1. BaO$_2$(001)/AlAsO$_4$(10-12) interface, fit 4: ML-r²SCAN+rVV10 interfacial dipole shift -2.20 eV
2. SrHfN2 (P4/nmm): ML-r²SCAN net magnetic moment μ 0.000 μB/atom
3. Ga1 Mg3 O6 (#65): ML-r²SCAN product of resistivity and electron mean free path along the most favourable axis 30.5 ×10⁻¹⁶ Ω m²
4. La4 S4 Se3 (#139): ML-r²SCAN+rVV10 and r²SCAN intensity of the strongest IR band 2083 km/mol
5. Co2 Ga2 La1 (#129): ML-r²SCAN first (lowest) plasmon energy 13.6 eV
6. Sr2GaGeN (P21/m), Ce on Sr's site: ML-HSE06 (remark: further charges may be stable) charge-state transition level (0/+1) under the CBM 0.12 eV
7. Ag1 Ni2 Si1 (#55): ML-r²SCAN atomisation energy per atom 4.45 eV/atom
8. Co1 Pu1 Sb1 (#216): ML-r²SCAN largest longitudinal piezoelectric stress constant 0.49 C/m²